# Surrogate-model predictions for possibly hypothetical materials (not first-principles results)

Within ML-DFT-r2SCAN, the neutral Ni vacancy in Ga1 Nb1 Ni2 in #225 (in the nickel-rich limit) is found to have a formation energy E_f of 0.6 eV. The neutral S vacancy in Ga3 S4 in #2 (in the sulfur-rich limit) was studied in ML-r2SCAN+rVV10, where its formation energy E_f equals 1.9 eV. Within ML-r2SCAN+rVV10, the neutral La vacancy in Cl10 La6 Tc1 in #1 (in the lanthanum-rich limit) is found to have a formation energy E_f of 2.1 eV. Within ML-DFT-r2SCAN, the neutral O vacancy in Ag1 Ba1 O9 P3 in #19 (in the oxygen-rich limit) is found to have a formation energy E_f of 3.7 eV. A neutral Sr vacancy in Sr2PdIn6 in P-3m1 (Sr-rich) was studied in ML-DFT-r2SCAN, where its formation energy E_f equals 2.5 eV. Within ML-DFT-r2SCAN, the neutral C vacancy in C5 Hf4 Sc1 in #87 (in the carbon-rich limit) is found to have a formation energy E_f of 0.4 eV. Within ML-DFT-r2SCAN, a neutral Ni vacancy in NiFe3C4 in F-43m (Ni-rich) is found to have a formation energy E_f of 1.3 eV. The neutral Si vacancy in Si1 Sn3 Zr2 in #51 (in the silicon-rich limit) was studied in ML-DFT-r2SCAN, where its formation energy E_f equals 0.9 eV. Within ML-DFT-r2SCAN, the neutral O vacancy in Ga2 O3 Ta1 in #2 (in the oxygen-rich limit) is found to have a formation energy E_f of 5.1 eV. The neutral Y vacancy in Au3 F12 Y1 in #167 (in the yttrium-rich limit) was studied in ML-DFT-r2SCAN, where its formation energy E_f equals 16.2 eV. The neutral Ta vacancy in Ag6 Ta6 Tb1 in #12 (in the tantalum-rich limit) was studied in ML-DFT-r2SCAN, where its formation energy E_f equals 2.3 eV. The neutral Te vacancy in Hf3 N2 Sc1 Te2 in #156 (in the tellurium-rich limit) was studied in ML-DFT-r2SCAN, where its formation energy E_f equals 1.7 eV. Within ML-DFT-r2SCAN, a neutral Li vacancy in Li4Sc5SbSe10 in Amm2 (Li-rich) is found to have a formation energy E_f of 1.7 eV. The neutral Ca vacancy in Ca1 Pd2 Sn2 in #139 (in the calcium-rich limit) was studied in ML-DFT-r2SCAN, where its formation energy E_f equals 3.0 eV. The neutral Ir vacancy in Ir2 Pd5 V1 in #5 (in the iridium-rich limit) was studied in ML-DFT-r2SCAN, where its formation energy E_f equals 1.4 eV. The neutral Sn vacancy in Co2 Sn1 in #58 (in the tin-rich limit) was studied in ML-DFT-r2SCAN, where its formation energy E_f equals 1.6 eV.